Q: What does ML-r2SCAN with hybrid band edges give for an amorphous Ti0.9Er0.1O1.95 gate dielectric on 4H-SiC (remark: a learned potential made the glass; this method failed a lab check; 4f levels left out)?
A: The conduction band discontinuity ΔEc (positive if higher in the insulator) is -0.4 eV.

Q: What does ML-r2SCAN with hybrid band edges give for amorphous Nb1O1.52N0.65 on GaN (remark: a learned potential made the glass; this method failed a lab check)?
A: The conduction band discontinuity ΔEc (positive if higher in the insulator) is 0.2 eV.

Task: estimate the ML-r2SCAN with hybrid band edges result for amorphous Mg0.6Hf0.4O1.4 on Ga2AsP (remark: a learned potential made the glass; this method failed a lab check).
Answer: conduction band discontinuity ΔEc (positive if higher in the insulator) 1.6 eV

Q: What does ML-r2SCAN with hybrid band edges give for amorphous B0.7Al0.3O1.5 on 4H-SiC (remark: a learned potential made the glass; this method failed a lab check)?
A: The conduction band discontinuity ΔEc (positive if higher in the insulator) is 2.6 eV.

Q: What does ML-r2SCAN with hybrid band edges give for an amorphous LaO0.91N0.39 gate dielectric on 4H-SiC (remark: a learned potential made the glass; this method failed a lab check)?
A: The conduction band discontinuity ΔEc (positive if higher in the insulator) is -0.5 eV.

Q: What does ML-r2SCAN with hybrid band edges give for amorphous CaO on Ge (remark: a learned potential made the glass; this method failed a lab check)?
A: The conduction band discontinuity ΔEc (positive if higher in the insulator) is 2.0 eV.

Q: What does ML-r2SCAN with hybrid band edges give for amorphous Sc0.8Ti0.2O1.6 on InP (remark: a learned potential made the glass; this method failed a lab check)?
A: The conduction band discontinuity ΔEc (positive if higher in the insulator) is 2.2 eV.

Task: estimate the ML-r2SCAN with hybrid band edges result for amorphous Lu2O3 on monolayer MoSe2 (remark: a learned potential made the glass; this method failed a lab check).
Answer: conduction band discontinuity ΔEc (positive if higher in the insulator) 2.7 eV